formula, space group, method, polaron-renormalized electron effective mass [m0]
monoclinic BaAlO(BO3), C2/m, ML-r2SCAN, 1.18
beta-AgGaO2, -, ML-r2SCAN, 0.321
ZnAlS2, Cm, ML-r2SCAN, 0.54
tetragonal Cs3Mg2Br7, I4/mmm, ML-r2SCAN+rVV10 and r2SCAN, 0.70
KNa2BN2, I4/mmm, ML-r2SCAN, 0.76
tetragonal GaZrPO6, P4_2nm, ML-r2SCAN, 2.22
monoclinic CuGaSSe, Cc, ML-r2SCAN+rVV10 and r2SCAN, 0.126
RaPtS2, Cmcm, ML-r2SCAN+rVV10 and r2SCAN, 0.67
tetragonal AcBiV2O8, I-4m2, ML-r2SCAN, 4.7
triclinic MnAl5F18, P-1, ML-r2SCAN, 8.9
RbNa2BN2, I4/mmm, ML-r2SCAN, 0.72
monoclinic Cu2Ga2Te3S, C2, ML-r2SCAN+rVV10 and r2SCAN, 0.102
trigonal Ca4O2(CO4), P-3, ML-r2SCAN, 1.43
triclinic Gd3Lu4Ga5O17, P-1, ML-r2SCAN, 1.20
monoclinic CdZn2Se3, Cc, ML-r2SCAN, 0.121
monoclinic MgZn2Se3, Cc, ML-r2SCAN, 0.172
NaGaO2, Pna21, ML-r2SCAN, 0.49
orthorhombic BPF4, Pmma, ML-r2SCAN, 3.82
hexagonal YAlCSe, P6_3mc, ML-r2SCAN, 0.51
monoclinic La3AsO3, C2/m, ML-r2SCAN, 1.70
tetragonal K8SrCa3H16, I4/mmm, ML-r2SCAN, 2.28
monoclinic K2Mg2PoO6, C2/m, ML-r2SCAN, 1.07
Li3Ga3Co3Ge2F26, Immm, ML-r2SCAN, 5.0
Cu2SeO4, Fddd, ML-r2SCAN+rVV10 and r2SCAN, 1.36